Na2Ge(OH)6 (R-3), Na migration by the vacancy mechanism, charge: 3, path: the easiest / ML-HSE06 on a learned potential's paths / diffusion energy barrier 0.59 eV
interface between Cu(001) and K-ended KMgF3(001) / ML-r²SCAN+rVV10 (remark: this method failed a lab check) / ideal work of separation (W_sep) 0.29 J m⁻²
P-3m1 CaMg2As2(0001) on R3m InSe(0001) / ML-r²SCAN+rVV10 with HSE06 band edges / band offset VBM(CaMg2As2) − VBM(InSe) 1.46 eV
amorphous Co-Fe-Hf (27 at.% Fe and 27 at.% Hf, balance Co) / ML-DFT (r2SCAN) (remark: a learned potential made the glass) / mass density ρ_m 10.92 g/cm3
C2/c BiO2(100) on Fm-3m BaSe(100) / ML-r²SCAN+rVV10 with HSE06 band edges / band offset VBM(BiO2) − VBM(BaSe) -1.47 eV
AlPt4Mg2Y (R-3m, no. 166) / ML-DFT (r2SCAN) / compression modulus 126 GPa
Ti10Ga2Ag8Sb5 (Cmcm) / ML-r²SCAN+D4 / compression modulus 109 GPa
Na3Al2Ag3Bi4Se12 (P2) / ML-r²SCAN+rVV10 / compression modulus 37.1 GPa
amorphous Ge31Ga33Se36 / ML-r²SCAN with HSE06's shift (remark: a learned potential made the glass; this method failed a lab check) / predicted Tauc gap energy E_T 0.94 eV
HfH2S (R3m, no. 160), Sb_{H} defect / ML-r²SCAN+rVV10 with HSE06 band edges (remark: further charges may be stable) / trap level E_t − E_v (-/0) 1.15 eV
interface of ZnSe with Cd0.5Mg0.5S0.3125Se0.3125Te0.375 on In0.5Ga0.5P(110) / ML-HSE06 with spin–orbit coupling (remark: this method failed a lab check) / band offset CBM(Cd0.5Mg0.5S0.3125Se0.3125Te0.375) − CBM(ZnSe) -0.20 eV
monolayer BiOCl on Cd(0001) / ML-r²SCAN+rVV10 with HSE06 band edges (remark: this method failed a lab check) / n-type SBH -0.36 eV